Machine-learning estimates, not calculations

| crystal | space group | system | method | result |
|---|---|---|---|---|
| GaN | P63mc | Zr_Ga bound to a nearest-neighbour Ga vacancy in the -2 charge state, wurtzite | ML-r2SCAN | migration enthalpy 2.39 eV |
| rock-salt MgO | - | complex of Ge on the Mg site and La in place of one Mg atom | ML-predicted HSE06 | binding energy of the neutral pair 1.21 eV |
| α-Al2O3 | - | interstitial I carrying total charge -1 | ML-estimated r2SCAN | migration barrier 1.68 eV |
| monoclinic HfO2 | - | substitutional P on the Hf site in the first coordination shell of P occupying one Hf site | ML-HSE06 | binding energy (positive if they attract) (between neutral defects) 1.68 eV |
| TiSi2 | Fddd | Sc_Si–V_Si pair, C54 | surrogate r2SCAN | migration barrier 1.44 eV |
| rutile SnO2 | - | +2 state of the Ti interstitial | surrogate r2SCAN | activation energy for migration 1.1 eV |
| Si3N4 | - | diffusing Zn interstitials [+1], β-phase | ML-r2SCAN | kinetic barrier to long-range diffusion 0.12 eV |
| zinc-blende GaSb | - | Sn on the Ga site paired with a vacancy on the Sb site | surrogate HSE06 | binding energy (positive if they attract) (Sn_Ga(+1) + v_Sb(-1) + e⁻ → Sn_Ga–v_Sb(-1)) 1.12 eV |